## CsNa2Sm2Mg6Al5Te18 (space group P1)
ML-r2SCANh, of the electrons alone, at long wavelengths results
birefringence Δn: 0.080

## CuGaSbSe (space group Cc)
ML-HSEsol, of the electrons alone, at long wavelengths results
birefringence Δn: 0.189

## Cs₂PbP₄O₁₂ (space group I4̄)
ML-HSE06 results
birefringence Δn: 0.014

## Ba₂Ca₂As₂O (space group I4/mmm)
ML-r2SCAN and r2SCAN+rVV10 results
birefringence Δn: 0.223

## Ca₃GaRhS₆ (space group R3̄c)
ML-HSE06 results
birefringence Δn: 0.271

## Cs₂ZrGe₂O₇ (space group C2/c)
ML-HSE06 results
birefringence Δn: 0.056

## ordered Ba₀.₂₅Sr₀.₇₅TiO₃ (space group I4mm)
ML-r2SCANh, of the electrons alone, at long wavelengths results
birefringence Δn: 0.038

## Ti₃O₃N₂ (space group Cmcm)
ML-r2SCAN results
birefringence Δn: 0.401

## ordered Ca₂MgMo₀.₅W₀.₅O₆ (space group I4/m)
ML-r2SCAN, of the electrons alone, at long wavelengths results
birefringence Δn: 0.017

## Ba₃MgSi₂ (space group Ibam)
ML-r2SCANh, of the electrons alone, at long wavelengths results
birefringence Δn: 0.457

## Cd₃(VO₄)₂ (space group P2₁/c)
ML-HSE06 results
birefringence Δn: 0.046

## La₃CdGaSe₇ (space group P6₃)
ML-HSE06 results
birefringence Δn: 0.012

## Ca₂LaCuF₈ (space group I4/mmm)
ML-r2SCAN results
birefringence Δn: 0.012

## BaWNF₅ (space group P2₁)
ML-HSE06, of the electrons alone, at long wavelengths results
birefringence Δn: 0.161

## TlCdBr₂F (space group P2₁/m)
ML-HSE06 results
birefringence Δn: 0.090

## YSiSe₃ (space group P3̄1m)
ML-r2SCAN and r2SCAN+rVV10 results
birefringence Δn: 0.396

## Na₄SrSi₃O₉ (space group Ama2)
ML-HSE06 results
birefringence Δn: 0.008

## Si₇N (space group P4̄3m)
ML-HSE06 results
birefringence Δn: 0.018

## C₃H₂N₆O₂ (space group P2₁2₁2₁)
ML-r2SCANh, of the electrons alone, at long wavelengths results
birefringence Δn: 0.168

## TbSnO₃Br (space group C2/m)
ML-r2SCANh, of the electrons alone, at long wavelengths results
birefringence Δn: 0.082

## ordered BaSrMgSi₀.₅Ge₀.₅S₅ (space group Cmc2₁)
ML-HSE06 results
birefringence Δn: 0.033

## Ag₂HgSiSe₂O₂ (space group C2)
ML-HSE06 results
birefringence Δn: 0.193

## MgIn₂Ge₁₀Te₅S₂ (space group C2/m)
ML-HSE06 results
birefringence Δn: 0.325

## Th₂S(WS₄)₂ (space group Cmce)
ML-HSE06 results
birefringence Δn: 0.325